Output of a DFT surrogate for materials that may not exist (not first-principles results)

According to ML-r2SCAN+rVV10, a ZnAl2O4(110) (Fd-3m)/BaSnO3(100) (Pm-3m) stack (remark: this method failed a lab check) has a W_sep of 1.64 J/m^2.
According to ML-r2SCAN, Ni3IrGa4 (Pm) has a predicted VBM–CBM gap of 0.00 eV.
At the ML-r2SCAN+rVV10 with HSE06 band edges level, TeO2(100) (P41212)/InP(110) (F-43m) shows a valence band offset (TeO2 relative to InP) of -1.59 eV.
At the ML-r2SCAN with HSE06 band edges level, interstitial N in Mg4HfN4 (Pbam) (remark: further charges may be stable) shows a (0/−) thermodynamic transition level above the valence band edge of 1.78 eV.
According to ML-r2SCAN, amorphous Si73La27 oxynitride with 36% N (remark: a learned potential made the glass) has a predicted E_gap (incl. tail states) of 3.30 eV.
According to ML-r2SCAN, an ErHg2(10-10) slab (P63/mmc) has an E_vac − E_F of 4.10 eV.
According to ML-r2SCAN+U, Na2Zn3Ti2O10 (Pm) has a m_e* of 2.03 m_e.
According to ML-r2SCAN+rVV10, P-3m1 ThCu2P2(0001) on Fm-3m Cu(111), fit 2 (remark: this method failed a lab check) has a W_sep of 2.02 J/m^2.